Estimates, from a fitted model

For each compound: ML-estimated melting point [K]; ML-estimated thermal conductivity κ [W/(m K)]; ML-estimated highest zone-centre phonon frequency [cm⁻¹]; ML-estimated shear modulus [GPa]; ML-estimated indentation hardness [GPa]
Cl3 Gd1 O12: 530 2.41 1225 16 1.8
Ti3AlH15: 640 5.1 1967 33 4.0
Cu2 Er2 Ge1 Se3 Te3: 1300 0.96 243 23 2.7
Hf1 Mg2: 1300 24.1 266 38 2.8
Mg1 O7 Si2 Ta2: 1800 3.68 971 80 16
Mn1 O1 Sn1: 1100 11.4 410 31 3.5
O2 Yb1 (Fd-3m, cubic): 2200 5.2 623 68 9
Ca1 Cu2: 980 83 222 24 3.1
Cl24 Eu5 Rb9: 880 1.13 260 8 0.9
Bi2 O1 Rh3 Te1: 1200 7.2 404 36 3.3
Cs2 O3 Zr1: 1500 1.18 653 20 3.1
Br26 Rb9 Sn2 Tb3: 850 0.392 222 6.7 0.65
B1 Ge1 Nb1: 2100 23.4 612 130 11
K0.28Rb0.72Cl: 930 2.07 145 8 0.12
Ir1 Tl1: 1400 13.8 163 42 2.5
Sb1 Zr1: 2000 10.4 227 54 4.4